crystal; theory; remark; conduction band offset ΔE_c (positive if lower in the first layer) [eV]
InGaAs (In fraction 0.125)/ZnMgS (Zn fraction 0.4375) heterojunction, pseudomorphic on InP(001); ML-HSE06+SOC; this method failed a lab check; 0.8
Ge/Al0.5Ga0.5As0.625P0.375 on GaAs(001); ML-HSE06+SOC; this method failed a lab check; 0.1
InAs0.75P0.0625Sb0.1875/In0.4375Al0.4375Ga0.125As0.375P0.125Sb0.5 heterojunction, pseudomorphic on ZnTe(110); ML-HSE06+SOC; this method failed a lab check; 0.7
CdSSe (Se fraction 0.6875)/In0.4375Al0.5625As0.6875Sb0.3125 heterojunction, pseudomorphic on Zn0.5Cd0.5Se(001); ML-HSE06+SOC; this method failed a lab check; 0.8
In0.0625Ga0.9375As/GaAs on GaAs(001); ML-HSE06+SOC; this method failed a lab check; 0.1
In0.6875Al0.25Ga0.0625As/AlSb heterojunction, pseudomorphic on InP(001); ML-HSE06+SOC; this method failed a lab check; 0.7
CdS0.375Se0.5625Te0.0625/AlAs0.125Sb0.875 on GaAs0.25Sb0.75(001); ML-HSE06+SOC; this method failed a lab check; 1.2
In0.5625Al0.4375As0.875Sb0.125/In0.0625Al0.9375P0.125Sb0.875 heterojunction, pseudomorphic on AlAs0.0625Sb0.9375(110); ML-HSE06+SOC; this method failed a lab check; 1.0